Machine-learning estimates for known or invented materials (not first-principles results):

compound  space group  case  functional  remark  acceptor ionization energy (0/1−) [eV]
MgGe(BO3)2  R-3  Al_Ge defect  ML-HSE06 hybrid DFT  further charges may be stable  0.91
Be31WC9N10  P-1  C_Be defect  ML-r2SCAN with HSE06 band edges  further charges may be stable  1.25